Q: What does ML-r²SCAN+rVV10 with HSE06 band edges give for a missing tellurium atom in MgAlSbTe (space group Pmn2_1, no. 31) (remark: further charges may be stable)?
A: The (1-/0) defect level above the top of the valence band is 1.60 eV.

Task: estimate the ML-DFT-PBEsol result for ZrRh2Si2 (space group P4/mmm).
Answer: electron-phonon resistivity at 300 K 19.8 micro-ohm cm

Q: What does ML-r²SCAN+rVV10 give for a (10-2) slab of SbAs3Te6 (space group P2_1/m, no. 11) (from the bulk band edges)?
A: The ionization potential (IP) is 4.79 eV.

Q: What does ML-DFT-r2SCAN give for a (10-1) slab of Ni8FeS8 (space group Pm, no. 6)?
A: The r2SCAN-calculated adsorption energy E_ads for HCOO is -1.01 eV.

Task: estimate the ML-r²SCAN+U result for a (101) slab of Sr3TiO5 (space group P4/ncc, no. 130).
Answer: ionization potential (IP) 4.76 eV

Task: estimate the ML-r²SCAN+rVV10 result for Im-3m Nb(100) on P-4m2 Ga2AsP(001) [zincblende (100)] (remark: this method failed a lab check).
Answer: interface separation energy 3.22 J/m^2

Q: What does ML-r²SCAN+rVV10 with HSE06 band edges give for monolayer SnSe2 on Mg(10-10) (remark: this method failed a lab check)?
A: The barrier height Φ_Bn is 0.04 eV.

Task: estimate the ML-r²SCAN+rVV10 result for P4/mbm YB4(001) on R-3c Al2O3(01-12), fit 2 (remark: this method failed a lab check).
Answer: interface separation energy 1.88 J/m^2